# Estimates from a network trained on simulations for materials that may not exist (not first-principles results)

[ML-r2SCAN] (501)-oriented ordered BeGe0.4Si0.6N2 surface in No. 21: surface energy per unit area = 2.75 J m-2
[ML-r²SCAN+rVV10] non-crystalline Sc2O3–Ta2O5 (71 mol% Sc2O3, 29 mol% Ta2O5) (remark: a learned potential made the glass): formation energy per atom (E_form) = -3.55 eV per atom
[ML-r2SCAN] (10-1)-oriented CuIrY2 surface in No. 11: DFT-r2SCAN adsorption energy of atomic sulfur = -3.05 eV
[ML-r²SCAN+rVV10] interface between Ni(111) and spinel-type MgAl2O4(001) (remark: this method failed a lab check): work of separation (WoS) = 1.01 J m-2
[ML-r²SCAN with hybrid band edges] a-Ge0.6Zr0.4O2/4H-SiC interface (remark: a learned potential made the glass; this method failed a lab check): conduction band offset (Ge0.6Zr0.4O2 minus 4H-SiC) = 0.50 eV
[ML-PBEsol] FeY3Ga4 in Im-3m: resistivity ρ at 300 K = 57 μΩ cm
[an ML model of a learned potential] non-crystalline Ga10Si27S63 (at.%): density (d) = 2.01 g/cm3
[ML-r2SCAN] crystalline NbZr on amorphous Al2O3 (remark: a learned potential made the glass): work per unit area to separate the interface without relaxation = 3.66 J m-2
[ML-r2SCAN] Gd3Lu2O12Y3 in No. 15 (remark: without LO-TO splitting): highest phonon wavenumber at q = 0 (without LO–TO splitting) = 616 cm^-1
[ML-r²SCAN with HSE06 band edges] Ga2MgO4 in No. 74, substitutional C on the O site (remark: further charges may be stable): E(+/0) - E_VBM = 2.55 eV
[ML-r²SCAN, averaged at 300 K, over all directions] BaLaAlO4 in I4mm: average hole effective mass = 1.93 mₑ
[ML-r2SCAN] Al4Ge2Mo3 in No. 5: G = 109 GPa
[ML-r²SCAN with HSE06 band edges] ordered Mg0.5Zn0.5S in No. 26, substitutional Fe on the Mg site, growth conditions giving the lowest defect formation energy (remark: further charges may be stable): midgap formation energy = 0.18 eV
[ML-r²SCAN with HSE06 band edges] ordered Mg0.5Cd0.5SiP2 in No. 82, substitutional Te on the P site (remark: further charges may be stable): E(+/0) - E_VBM = 1.98 eV
[an ML model of the study of adsorption in HSE06 (starting from r²SCAN's structures)] (10-11)-oriented Pd3Se2 surface in No. 155: HSE06 ΔE_ads(H) = 0.18 eV
[ML-r2SCAN] LaPaO4 in I41/amd, temperature: 300: average lattice thermal conductivity κL at 300 K without isotope scattering (Boltzmann transport equation, r2SCAN) = 8.2 W m-1 K-1
[ML-r2SCAN] Ca3N4Sc2 in No. 165: predicted VBM–CBM gap = 1.47 eV
[an ML model of a dielectric-dependent hybrid + SOC] AgTaO3/BaSnxGe1−xO3 (x = 0.5) heterojunction grown on PbSnO3(001) (remark: this method failed a lab check): conduction-band edge of BaSn0.5Ge0.5O3 above that of AgTaO3 = -1.99 eV
[ML-r2SCAN] CaMgPt2Zn in No. 119: B0 = 94 GPa
[ML-r²SCAN with HSE06's shift] non-crystalline Ag14Te36Se24S26 (at.%) (remark: a learned potential made the glass; this method failed a lab check): predicted Tauc bandgap Eg = 0.54 eV
[ML-r2SCAN] ZrSi2 on InP(001): interface energy per unit area = -0.19 J m-2
[ML-HSE06] C9H14F5PCr in No. 2: predicted VBM–CBM gap = 4.30 eV
[ML-r²SCAN+rVV10 with HSE06 band edges] In(101) on NaTaO3(120) (orthorhombic perovskite structure): electron Schottky barrier = -0.13 eV
[ML-r²SCAN and HSE06] CsCdP3O9 in Pnma: ε∞ = 2.38